Machine-learning estimates, not calculations

rutile TiO2 (P42/mnm), C on Ti's site next to Zn on Ti's site by ML-HSE (remark: shallow levels aren't counted) -> charge-state transition level (+1/0) referenced to the VBM 0.49 eV
low quartz (silicon(IV) oxide), Na–Ga complex (Na_Si–Ga_Si) by ML-estimated HSE (remark: shallow levels aren't counted) -> charge-state transition level (-2/-3) referenced to the VBM 4.38 eV
InGaZnO4 (P2/m), Si on Zn's site next to Sr on Ga's site, an ordered alloy by ML-HSE (remark: shallow levels aren't counted) -> charge-state transition level (+2/+1) referenced to the VBM 0.21 eV
hexagonal lanthanum sesquioxide, Sr–Se complex (Sr_La–Se_O) by estimated HSE (remark: shallow levels aren't counted) -> charge-state transition level (+1/-1) referenced to the VBM 1.92 eV
HfZrO4 (Pc), vacancy of Zr next to interstitial N, an ordered alloy by estimated HSE (remark: shallow levels aren't counted) -> charge-state transition level (-2/-3) referenced to the VBM 3.21 eV
h-boron nitride, Lu–La complex (Lu_B–La_B) by surrogate HSE (remark: shallow levels aren't counted) -> charge-state transition level (+2/+1) referenced to the VBM 0.74 eV
β-trisilicon tetranitride, vacancy–Sr complex (v_Si–Sr_Si) by ML-predicted HSE (remark: shallow levels aren't counted) -> charge-state transition level (+2/+1) referenced to the VBM 0.07 eV
gallium mononitride, interstitial vanadium atom complexed with P replacing N by ML-HSE (remark: shallow levels aren't counted) -> charge-state transition level (+1/0) referenced to the VBM 2.94 eV
alpha-aluminum(III) oxide (#167), Y–In complex (Y_Al–In_Al) by surrogate HSE (remark: shallow levels aren't counted) -> charge-state transition level (0/-2) referenced to the VBM 7.5 eV
sphalerite (zinc monosulfide), N–C complex (N_S–C_S) by estimated HSE (remark: shallow levels aren't counted) -> charge-state transition level (+1/-1) referenced to the VBM 1.13 eV
bixbyite yttrium sesquioxide, Sr–C complex (Sr_Y–C_O) by ML-HSE (remark: shallow levels aren't counted) -> charge-state transition level (+3/+1) referenced to the VBM 3.01 eV
zinc telluride, vacancy–Ge complex (v_Zn–Ge_Zn) by ML-HSE (remark: shallow levels aren't counted) -> charge-state transition level (0/-2) referenced to the VBM 1.45 eV
C (Fd-3m), interstitial H next to interstitial N by estimated HSE (remark: shallow levels aren't counted) -> charge-state transition level (0/-1) referenced to the VBM 4.67 eV
HfO2 (Pca21), Li on Hf's site next to Nb on Hf's site by ML-HSE (remark: shallow levels aren't counted) -> charge-state transition level (+2/+1) referenced to the VBM 0.55 eV
indium monophosphide, Nb–Be complex (Nb_In–Be_In) by surrogate HSE (remark: shallow levels aren't counted) -> charge-state transition level (0/-1) referenced to the VBM 1.29 eV
β-gallium sesquioxide (#12), interstitial vanadium atom complexed with Zr replacing Ga by surrogate HSE (remark: shallow levels aren't counted) -> charge-state transition level (+2/+1) referenced to the VBM 3.49 eV
bixbyite In2O3 (Ia-3), Mg on In's site next to Y on In's site by ML-estimated HSE (remark: shallow levels aren't counted) -> charge-state transition level (+1/0) referenced to the VBM 0.47 eV
diamond-cubic Ge (Fd-3m), Ti on Ge's site next to a vacancy of Ge by estimated HSE (remark: shallow levels aren't counted) -> charge-state transition level (-1/-2) referenced to the VBM 0.3 eV
fluorite calcium difluoride, C–Nb complex (Cᵢ–Nb_Ca) by ML-estimated HSE (remark: shallow levels aren't counted) -> charge-state transition level (+3/+2) referenced to the VBM 3.56 eV
ceria (ceric oxide) (#225), Si–Sc complex (Si_Ce–Sc_Ce) by ML-HSE (remark: shallow levels aren't counted) -> charge-state transition level (+2/+1) referenced to the VBM 0.76 eV
zinc-blende GaAs (F-43m), O on As's site next to interstitial N by ML-estimated HSE (remark: shallow levels aren't counted) -> charge-state transition level (+1/0) referenced to the VBM 0.02 eV
monoclinic ZrO2 (P21/c), Cu on Zr's site next to Si on Zr's site by estimated HSE (remark: shallow levels aren't counted) -> charge-state transition level (0/-1) referenced to the VBM 1.02 eV
zircon-type hafnium(IV) silicate, Mg–Al complex (Mg_Si–Al_Si) by ML-estimated HSE (remark: shallow levels aren't counted) -> charge-state transition level (+2/+1) referenced to the VBM 0.06 eV
elemental silicon, H–Cu complex (Hᵢ–Cuᵢ) by ML-estimated HSE (remark: shallow levels aren't counted) -> charge-state transition level (+2/0) referenced to the VBM 0.04 eV